Neural-network predictions for possibly hypothetical materials (not calculations):

Calculations on P6422 TaSi2(10-10) on P21/c Ba3As14(001) with ML-r²SCAN+rVV10 with HSE06 band edges (remark: this method failed a lab check) yield an electron injection barrier of 0.87 eV.
Calculations on Pm-3m NdHg(110) on R-3m RbLaSe2(10-14), fit 2 with ML-r²SCAN+rVV10 with HSE06 band edges (remark: this method failed a lab check; 4f levels left out) yield an electron injection barrier of 0.37 eV.
With ML-r²SCAN+rVV10 with HSE06 band edges, we obtain for P63/mmc Mg(0001) on Amm2 SrNb6O16(010) (remark: this method failed a lab check) an electron injection barrier of -0.04 eV.
Calculations on a film of tetragonal TiAl(101) on trigonal B2O3(01-11) with ML-r²SCAN+rVV10 with HSE06 band edges (remark: this method failed a lab check) yield an electron injection barrier of 3.06 eV.
With ML-r²SCAN+rVV10 with HSE06 band edges, we obtain for a film of bcc K(110) on tetragonal CuAlSe2(101) (remark: this method failed a lab check) an electron injection barrier of 0.49 eV.
With ML-r²SCAN+rVV10 with HSE06 band edges, we obtain for a film of orthorhombic CuTe(001) on orthorhombic Ge2ON2(110) (remark: this method failed a lab check) an electron injection barrier of 2.22 eV.
Calculations on a film of cubic LaSe(100) on orthorhombic Sr2In2O5(100) with ML-r²SCAN+rVV10 with HSE06 band edges (remark: this method failed a lab check) yield an electron injection barrier of 0.09 eV.
Calculations on a film of cubic ScAl3(100) on cubic CdF2(111) with ML-r²SCAN+rVV10 with HSE06 band edges (remark: this method failed a lab check) yield an electron injection barrier of 0.13 eV.
Calculations on a film of hexagonal C(0001) on orthorhombic Ta3N5(110) with ML-r²SCAN+rVV10 with HSE06 band edges (remark: this method failed a lab check) yield an electron injection barrier of 0.74 eV.
With ML-r²SCAN+rVV10 with HSE06 band edges, we obtain for a film of tetragonal TaP(001) on orthorhombic GdAlO3(100) (remark: this method failed a lab check; 4f levels left out) an electron injection barrier of 2.48 eV.
With ML-r²SCAN+rVV10 with HSE06 band edges, we obtain for a film of MAX-phase Ti2AlN(0001) on trigonal Pr2O2Se(0001) (remark: this method failed a lab check; 4f levels left out) an electron injection barrier of 0.40 eV.
With ML-r²SCAN+rVV10 with HSE06 band edges, we obtain for a film of NaCl-type NdS(100) on ilmenite-type CaSnO3(0001) (remark: this method failed a lab check; 4f levels left out) an electron injection barrier of -0.20 eV.
Calculations on a film of cubic LaB6(111) on post-perovskite CaPtO3(011) with ML-r²SCAN+rVV10 with HSE06 band edges (remark: this method failed a lab check) yield an electron injection barrier of 1.56 eV.
Calculations on Pnma PdSi(101) on R-3m Ba2PCl(10-14) with ML-r²SCAN+rVV10 with HSE06 band edges (remark: this method failed a lab check) yield an electron injection barrier of 0.68 eV.
With ML-r²SCAN+rVV10 with HSE06 band edges, we obtain for I4/m Ti5Se4(100) on P63/mmc BaAgP(10-12), fit 3 (remark: this method failed a lab check) an electron injection barrier of 0.48 eV.
Calculations on a film of C40 TaGe2(0001) on cubic Mg2Sn(111) with ML-r²SCAN+rVV10 with HSE06 band edges (remark: this method failed a lab check) yield an electron injection barrier of 0.01 eV.
Calculations on a film of α2-Ti3Al(10-10) on tetragonal HfO2(001) with ML-r²SCAN+rVV10 with HSE06 band edges (remark: this method failed a lab check) yield an electron injection barrier of 1.43 eV.
With ML-r²SCAN+rVV10 with HSE06 band edges, we obtain for a film of β-MoTe2(001) on cubic CaO(100) (remark: this method failed a lab check) an electron injection barrier of 4.28 eV.
Calculations on a film of FeB-type ZrGe(001) on monoclinic Cu2GeSe3(010) with ML-r²SCAN+rVV10 with HSE06 band edges (remark: this method failed a lab check) yield an electron injection barrier of -0.03 eV.
With ML-r²SCAN+rVV10 with HSE06 band edges, we obtain for a film of hexagonal HfB2(10-11) on pyrochlore La2Zr2O7(110) (remark: this method failed a lab check) an electron injection barrier of 1.79 eV.
Calculations on P-3m1 Ag2F(10-10) on P21/c TaON(100) with ML-r²SCAN+rVV10 with HSE06 band edges (remark: this method failed a lab check) yield an electron injection barrier of 1.07 eV.
With ML-r²SCAN+rVV10 with HSE06 band edges, we obtain for a film of TaN(10-10) [P-62m] on rhombohedral RbLaS2(0001) (remark: this method failed a lab check) an electron injection barrier of 2.58 eV.
With ML-r²SCAN+rVV10 with HSE06 band edges, we obtain for a film of trigonal TiTe2(0001) on cubic BAs(100) (remark: this method failed a lab check) an electron injection barrier of 1.38 eV.
Calculations on a film of hexagonal Ta2GaC(0001) on SiC(110) [F-43m] with ML-r²SCAN+rVV10 with HSE06 band edges (remark: this method failed a lab check) yield an electron injection barrier of 0.41 eV.